Surrogate-model predictions

{"compound": "I4/mmm NbPd3(112) grown on Imma MgB7(011)", "method": "ML-r²SCAN+rVV10", "remark": "this method failed a lab check: work of separation", "work of interfacial separation [J/m²]": 3.58}
{"compound": "P63/mmc Hf(10-11) grown on P63/mmc Ho(10-11)", "method": "ML-r²SCAN+rVV10", "work of interfacial separation [J/m²]": 2.78}
{"compound": "P6/mmm ZrB2(11-20) on Pnma PdGe(101)", "method": "ML-r²SCAN+rVV10", "work of interfacial separation [J/m²]": 3.2}
{"compound": "P42/mnm TaO2(110) on I4/mmm NbPd3(001)", "method": "ML-r²SCAN+rVV10", "work of interfacial separation [J/m²]": 2.46}
{"compound": "Pm-3m Sc3InN(100) on Fm-3m PbSe(100)", "method": "ML-r²SCAN+rVV10", "remark": "this method failed a lab check: work of separation", "work of interfacial separation [J/m²]": 2.03}
{"compound": "Pm-3m YAg(110) grown on Fm-3m ScS(100)", "method": "ML-r²SCAN+rVV10", "work of interfacial separation [J/m²]": 1.17}
{"compound": "Pnma GdScO3(001) grown on Immm CsS(011)", "method": "ML-r²SCAN+rVV10", "work of interfacial separation [J/m²]": 0.51}
{"compound": "C2/m Ni3Sn4(001) grown on P63/mmc BaAgSb(10-10)", "method": "ML-r²SCAN+rVV10", "remark": "this method failed a lab check: work of separation", "work of interfacial separation [J/m²]": 1.03}
{"compound": "I4/mmm Na3PaF8(110) on Ama2 Sr2GeSe4(100)", "method": "ML-r²SCAN+rVV10", "work of interfacial separation [J/m²]": 0.9}
{"compound": "RuAl(110) bonded to Sc2O3(110) (bixbyite structure)", "method": "ML-r²SCAN+rVV10", "remark": "this method failed a lab check: a work of adhesion's change between two substrates", "work of separation (WoS) [J/m²]": 1.36}
{"compound": "Cmcm CaSO4(010) on Fm-3m SrO(100)", "method": "ML-r²SCAN+rVV10", "work of interfacial separation [J/m²]": 0.6}
{"compound": "P63/mmc V2AlC(0001) on C2/c BiVO4(11-1)", "method": "ML-r²SCAN+rVV10", "remark": "this method failed a lab check: work of separation", "work of interfacial separation [J/m²]": 2.75}